| formula | theory | remark | static dielectric constant |
|---|---|---|---|
| a-Cu$_{64}$K$_{11}$Te$_{25}$ | ML-r²SCAN | a learned potential made the glass | 16.4 |
| a-(TiO$_{2}$)$_{0.58}$(WO$_{3}$)$_{0.35}$(MgO)$_{0.07}$ | ML-r²SCAN | a learned potential made the glass | 18.9 |
| amorphous Sn61Al39 oxide | ML-r²SCAN | a learned potential made the glass | 12.7 |
| a-(WO$_{3}$)$_{0.5}$(MgO)$_{0.26}$(ZnO)$_{0.24}$ | ML-r²SCAN | a learned potential made the glass | 10.9 |
| a-Ge$_{5}$As$_{47}$Se$_{48}$ | ML-r²SCAN | a learned potential made the glass | 11.3 |
| amorphous Ge91Ga9 oxide | ML-r²SCAN | a learned potential made the glass | 5.95 |
| a-As$_{51}$Se$_{49}$ | ML-r²SCAN | a learned potential made the glass | 11.8 |
| a-(SnO$_{2}$)$_{0.461}$(SiO$_{2}$)$_{0.335}$(ZrO$_{2}$)$_{0.157}$(Ga$_{2}$O$_{3}$)$_{0.047}$ | ML-r²SCAN | a learned potential made the glass | 11.0 |
| a-(HfO$_{2}$)$_{0.634}$(WO$_{3}$)$_{0.247}$(Ta$_{2}$O$_{5}$)$_{0.075}$(SiO$_{2}$)$_{0.043}$ | ML-r²SCAN | a learned potential made the glass | 15.0 |
| amorphous Zn53In25Ga15Si7 oxide | ML-r²SCAN | a learned potential made the glass | 12.8 |
| a-(Ta$_{2}$O$_{5}$)$_{0.818}$(BaO)$_{0.182}$ | ML-r²SCAN | a learned potential made the glass | 18.8 |
| a-(La$_{2}$O$_{3}$)$_{0.406}$(SiO$_{2}$)$_{0.551}$(B$_{2}$O$_{3}$)$_{0.043}$ | ML-r²SCAN | a learned potential made the glass | 15.6 |